Estimates, from a fitted model

compound | ML-estimated enthalpy of formation [eV/atom]
Eu2Th2O7, -3.85
AmF3, -4.10
TbPo3, -0.80
PaF5, -3.88
AcMg2Si2Br15, -1.48
U6Ni7Ga16, -0.48
P63/mmc PuIr3, -0.54
U2O3, -3.39